formula & symmetry & system & method & remark & result \\
\hline
amorphous Se$_{9}$Ge$_{8}$Sb$_{5}$Te$_{78}$ & - & - & ML-r²SCAN+D3 & a learned potential made the glass & formation energy E$_{f}$ 0.07 eV per atom \\
film of Ti$_{3}$Au on Ge(001) & - & - & ML-DFT-r2SCAN & - & interfacial energy σ 0.05 J/m² \\
titanium vanadium nitride Ti$_{9}$V$_{2}$N$_{4}$ & P$\bar{3}$c1, no. 165 & (10$\bar{1}$3) facet & ML-DFT-PBEsol & - & surface energy γ 2.52 J/m² \\
amorphous 71.8HfO$_{2}$-28.2Ta$_{2}$O$_{5}$ (mol%) & - & - & ML-DFT-r2SCAN & a learned potential made the glass & ε(0) 18.8 \\
amorphous Si$_{58}$N$_{9}$H$_{33}$ (1.900 g/cc) & - & - & ML-r²SCAN+rVV10 & a learned potential made the glass & ΔE$_{f}$ 0.01 eV per atom \\
cubic TiRe(110) with a cubic ZrN(100) overlayer & - & - & ML-r²SCAN+rVV10 & this method failed a lab check & W$_{sep}$ 3.25 J/m² \\
yttrium niobium nitride YNb$_{4}$N$_{6}$ & Cmcm, no. 63 & - & ML-DFT-r2SCAN & - & shear modulus G 155 GPa \\
Mg1 Mn2 O8 P2 & P$\bar{1}$, no. 2 & at 300 K & ML-r²SCAN+U & - & isotopically pure lattice thermal conductivity 4.4 W/(m K) \\
titanium tantalum boride Ti$_{4}$TaB$_{6}$ & Amm2, no. 38 & - & ML-DFT-r2SCAN & - & shear modulus G 223 GPa \\
lanthanum hafnium oxide La$_{2}$Hf$_{3}$O$_{9}$ & C2/m, no. 12 & (001) facet & ML-DFT-r2SCAN & - & surface energy γ 1.11 J/m² \\
lithium gallium tin telluride LiGaSn$_{7}$Te$_{9}$ & Cm, no. 8 & (110) facet & an ML model of the study of adsorption in HSE06+D4 (starting from r²SCAN's structures) & - & E$_{ads}$(O) from HSE06+D4 0.99 eV \\
Ag3 As9 Ge4 Si2 & Cmc2$_{1}$, no. 36 & - & ML-DFT-r2SCAN & - & ion-clamped dielectric constant (r²SCAN) 17.0 \\
Cs2 K6 Mn1 S8 Zn3 & Pbam, no. 55 & - & ML-DFT-r2SCAN & - & m$_{e}$* 0.39 m_e \\
amorphous Si$_{0.8}$Sc$_{0.2}$O$_{1.16}$N$_{0.5}$ on a Si substrate & - & - & ML-r²SCAN with hybrid band edges & a learned potential made the glass; this method failed a lab check & conduction band discontinuity ΔE$_{c}$ (positive if higher in Si$_{0.8}$Sc$_{0.2}$O$_{1.16}$N$_{0.5}$) 2.16 eV \\
ordered Cs$_{0.5}$K$_{0.5}$RbSiO$_{3}$ & P$\bar{1}$, no. 2 & - & ML-DFT-r2SCAN & without LO-TO splitting & highest optical phonon frequency at Γ 1025 cm-1 \\
Cu6SnSi & Pmm2 & - & ML-DFT-r2SCAN & - & bulk resistivity at room temperature 7.6 μΩ·cm \\
amorphous Si$_{4}$Se$_{62}$S$_{34}$ & - & - & ML-r²SCAN with HSE06's shift & a learned potential made the glass; this method failed a lab check & predicted E$_{Tauc}$ 1.71 eV \\
tantalum germanide Ta$_{3}$Ge$_{4}$ & Immm, no. 71 & - & ML-DFT-r2SCAN & without LO-TO splitting & highest optical phonon frequency at Γ 252 cm-1 \\
calcium gallate & Pnma, no. 62 & Ca$_{Ga}$ center & ML-r²SCAN with HSE06 band edges & further charges may be stable & trap level E$_{t}$ − E$_{v}$ (0/−1) 1.17 eV \\
MgSe/GaSb on InP(001) & - & - & ML-HSE06+SOC & this method failed a lab check & valence band discontinuity ΔE$_{v}$ (positive if higher in MgSe) -2.49 eV \\
Cu1 La1 P1 & P3m1, no. 156 & - & ML-r²SCAN+rVV10 & - & shear modulus G 55 GPa \\
amorphous Ag$_{20}$Te$_{30}$S$_{50}$ & - & - & ML-r²SCAN+rVV10 & a learned potential made the glass & modulus of elasticity in tension 26.2 GPa \\
amorphous Ti0.9Si0.1O2 on InP & - & - & ML-r²SCAN with hybrid band edges & a learned potential made the glass; this method failed a lab check & conduction band discontinuity ΔE$_{c}$ (positive if higher in Ti$_{0.9}$Si$_{0.1}$O$_{2}$) 1.36 eV \\
radium beryllium antimonide RaBe$_{2}$Sb$_{2}$ & Fdd2, no. 43 & - & ML-DFT-r2SCAN & - & m$_{e}$* 0.48 m_e \\
francium cobalt sulfide Fr$_{2}$CoS$_{2}$ & Ibam, no. 72 & at 300 K & ML-r²SCAN+rVV10 & - & isotopically pure lattice thermal conductivity 1.10 W/(m K) \\
amorphous Si$_{0.82}$B$_{0.12}$Mg$_{0.06}$O$_{0.595}$N$_{0.857}$ & - & - & ML-r²SCAN+rVV10 & a learned potential made the glass & mass density ρ$_{m}$ 2.72 g/cm³ \\
Ag2HgGeTeS3 & Pc & neutral S vacancy, S-rich & ML-r²SCAN+rVV10 & - & defect formation energy 1.44 eV \\
interface of In$_{0.5}$Al$_{0.5}$As with In$_{0.4375}$Al$_{0.3125}$Ga$_{0.25}$As, coherently strained to (001)-oriented GaSb & - & - & ML-HSE06+SOC & this method failed a lab check & conduction band discontinuity ΔE$_{c}$ (positive if higher in In$_{0.4375}$Al$_{0.3125}$Ga$_{0.25}$As) -0.20 eV \\
Pt(111) bonded to YTaO$_{4}$(010) (M′-fergusonite type) & - & - & ML-r²SCAN+rVV10 with HSE06 band edges & - & Schottky barrier to the conduction band 1.93 eV \\
film of VIr on ZnO(000$\bar{1}$) & - & - & ML-r²SCAN with HSE06 band edges & this method failed a lab check & Schottky barrier to the conduction band 0.03 eV \\
Sc-Au-Sn compound Sc$_{4}$Au$_{3}$Sn & R$\bar{3}$m, no. 166 & - & ML-DFT-r2SCAN & - & shear modulus G 31.6 GPa \\
SeY4Bi5 & Immm & - & ML-r²SCAN+rVV10 & - & predicted bandgap 0.00 eV \\